Calculated results with some random noise added

Formula	Space group	Case	Theory	Remark	Result
monoclinic HfO2	-	nearest-neighbour pair of an interstitial N atom and interstitial N	approximate HSE06	the host may rearrange around N_i–N_i(-4); N_i–N_i(-4) may not be converged; N_i(-3) can rearrange into a lower defect; the host may rearrange around N_i(-3); N_i can rearrange into a lower defect	binding energy (positive if they attract) (N_i(-3) + N_i(-1) → N_i–N_i(-4)) 1.02 eV
alpha-Al2O3	-	zinc substituting for aluminum beside substitutional nitrogen on the oxygen sublattice	approximate HSE06	-	fixed-charge binding energy (q = -2) -0.71 eV
InGaZnO4	P2/m	single Zn vacancy with a single Zn vacancy as its nearest neighbour, an ordered alloy	approximate HSE06	v_Zn–v_Zn(-4) may not be converged; v_Zn–v_Zn can rearrange into a lower defect	charge-conserving binding energy for v_Zn(-2) + v_Zn(-2) → v_Zn–v_Zn(-4) -1.21 eV